Ag (001) deposited on Sr-terminated cubic perovskite-type SrMoO3 (001)
functional: ML-r2SCAN+rVV10
remark: this method failed a lab check
reversible work per unit area to separate the interface into two free surfaces: 1.03 J/m²

La (001) deposited on rock salt-type NaF (110)
functional: ML-r2SCAN+rVV10
remark: this method failed a lab check
reversible work per unit area to separate the interface into two free surfaces: 0.79 J/m²

Li (110) deposited on rock salt-type NaF (110)
functional: ML-r2SCAN+rVV10
remark: this method failed a lab check
reversible work per unit area to separate the interface into two free surfaces: 0.72 J/m²

Sb (0001) deposited on Mo-terminated CuAl2-type Mo2B (001)
functional: ML-r2SCAN+rVV10
remark: this method failed a lab check
reversible work per unit area to separate the interface into two free surfaces: 2.26 J/m²

Pt (111) deposited on BaO-terminated cubic perovskite-type BaTiO3 (001)
functional: ML-r2SCAN+rVV10
remark: this method failed a lab check
reversible work per unit area to separate the interface into two free surfaces: 0.86 J/m²

Pb (001) deposited on Si-terminated W5Si3-type W5Si3 (110)
functional: ML-r2SCAN+rVV10
remark: this method failed a lab check
reversible work per unit area to separate the interface into two free surfaces: 1.14 J/m²

CuZn (110) deposited on fluorite-type BaF2 (110)
functional: ML-r2SCAN+rVV10
remark: this method failed a lab check
reversible work per unit area to separate the interface into two free surfaces: 0.39 J/m²

CuAu(101) on Ta-ended TaN(0001) (ε-TaN structure)
functional: ML-r2SCAN+rVV10
remark: this method failed a lab check
reversible work per unit area to separate the interface into two free surfaces: 4.48 J/m²

Pb (001) deposited on MnP-type NiSi (011)
functional: ML-r2SCAN+rVV10
remark: this method failed a lab check
reversible work per unit area to separate the interface into two free surfaces: 1.39 J/m²

Pb (111) deposited on bismite-type Bi2O3 (010)
functional: ML-r2SCAN+rVV10
remark: this method failed a lab check
reversible work per unit area to separate the interface into two free surfaces: 0.37 J/m²

Ni (111) deposited on rock salt-type TiC (110)
functional: ML-r2SCAN+rVV10
remark: this method failed a lab check
reversible work per unit area to separate the interface into two free surfaces: 4.81 J/m²

Re (0001) deposited on γ-LiAlO2-type LiAlO2 (100)
functional: ML-r2SCAN+rVV10
remark: this method failed a lab check
reversible work per unit area to separate the interface into two free surfaces: 0.69 J/m²

Pd (111) deposited on bixbyite-type Sc2O3 (110)
functional: ML-r2SCAN+rVV10
remark: this method failed a lab check
reversible work per unit area to separate the interface into two free surfaces: 1.36 J/m²

Ce (111) deposited on Al2O3 (11−20) (corundum type)
functional: ML-r2SCAN+rVV10
remark: this method failed a lab check
reversible work per unit area to separate the interface into two free surfaces: 1.94 J/m²

Sn (100) deposited on Ca-terminated orthorhombic perovskite-type CaZrO3 (010)
functional: ML-r2SCAN+rVV10
remark: this method failed a lab check
reversible work per unit area to separate the interface into two free surfaces: 0.71 J/m²

Rh(001) on K-ended KMgF3(001) (cubic perovskite structure)
functional: ML-r2SCAN+rVV10
remark: this method failed a lab check
reversible work per unit area to separate the interface into two free surfaces: 0.38 J/m²